Q: What does ML-r²SCAN give for the (100) surface of BaAl4O7 (Pnma) (from the bulk band edges)?
A: The ionization potential is 6.29 eV.

Task: estimate the ML-r²SCAN result for a neutral vacant vanadium site in Pd3VTe8 (C2/m) (V-rich).
Answer: formation energy 2.16 eV